Surrogate-model predictions

* Pm-3m YZn(111) on Fm-3m CaF2(111): ML-predicted r2SCAN+rVV10 (remark: this method failed a lab check: work of separation) work of separation 0.7 J/m²